LiF(001) (rock salt structure) covered by Rh(001) | ML-r2SCAN+rVV10 with HSE06 band edges | electron barrier: 6.41 eV